- SrNiPoO₆ (space group I4/mcm, no. 140): ML-r²SCAN+U ion-clamped dielectric constant 5.78
- amorphous Ge35Sb16Se49: ML-r²SCAN+D3 (remark: a learned potential made the glass) energy of formation (E_form) -0.10 eV atom⁻¹
- Fm-3m PbSe (110)/R-3c CaCO₃ (10-14) heterojunction: ML-r²SCAN+rVV10 with HSE06 band edges ΔE_v (film relative to the substrate) 2.97 eV
- Be5BiGe2 (space group I4/mcm), Be migration by the vacancy mechanism, path: the easiest: ML-r²SCAN on a learned potential's paths E_m 0.70 eV
- Sn(NH₃)ICl (space group P-1, no. 2): ML-r²SCAN E_form -0.61 eV atom⁻¹
- C₄H₆CuO₆ (space group P2₁/c, no. 14): ML-r²SCAN+U+rVV10 and HSE06 ion-clamped dielectric constant 2.59
- PbYPS (space group R3m, no. 160): ML-r²SCAN B_0 63 GPa
- a-Zr₀.₅₇Hf₀.₃₅Si₀.₀₈O₂: ML-r²SCAN+rVV10 (remark: a learned potential made the glass) formation energy relative to the pure elements -3.63 eV atom⁻¹